Compound, Symmetry, Theory, Transverse sound velocity [km/s]
TaW₃Fe₈, "P3m1, no. 156", ML-r2SCAN, 3.08